Calculated results with some random noise added

When N occupying one O site next to a single La atom replacing Hf in monoclinic HfO2 (P21/c) is calculated with approximate HSE06 (remark: La_Hf–N_O(+5) may not be converged; N_O(+5) may not be converged), the binding energy (positive if they attract) (La_Hf(0) + N_O(+5) → La_Hf–N_O(+5)) is 0.73 eV.
We ran approximate HSE06 on the 1NN complex of a single W atom replacing In with an interstitial F atom in crystalline InGaZnO4, with Ga and Zn ordered in rows (remark: F_i can rearrange into a lower defect) and found that its binding energy in the neutral charge state is 3 eV.
We ran approximate HSE06 on a nearest-neighbor pair of substitutional Sc on the Zr sublattice and a La_Zr substitution in baddeleyite (ZrO2) and found that its binding energy at E_F = the conduction band's bottom is -0.21 eV.
When an aluminum atom occupying an indium site paired with gallium on the indium site in bixbyite In2O3 is calculated with approximate HSE06, the binding energy with the Fermi level at mid-gap is -0.08 eV.
When the Al_Zr-Ta_Hf complex in HfZrO4 (Pc) (an ordered alloy) is calculated with approximate HSE06 (remark: some electrons of Al_Zr–Ta_Hf(-5) may be the host's own; Al_Zr–Ta_Hf(-5) may not be converged; some electrons of Ta_Hf(-4) may be the host's own), the pair binding energy (Al_Zr(-1) + Ta_Hf(-4) → Al_Zr–Ta_Hf(-5)) is -0.54 eV.
We ran approximate HSE06 on a nearest-neighbor pair of an O vacancy and a vacancy on the O site in hexagonal La2O3 (remark: a level of v_O(-1) may be missing) and found that its binding energy (positive if they attract) (v_O(-1) + v_O(0) → v_O–v_O(-1)) is -0.09 eV.
We ran approximate HSE06 on the C-on-Al substitution paired with Y substituting for Al at nearest-neighbour distance in alpha-Al2O3 (R-3c) and found that its binding energy (positive if they attract) (C_Al(+2) + Y_Al(0) → C_Al–Y_Al(+2)) is 0.89 eV.
When one H atom in an interstitial position and C on the O sublattice side by side in α-quartz SiO2 is calculated with approximate HSE06, the association energy for C_O(0) + H_i(-1) → C_O–H_i(-1) is 4.52 eV.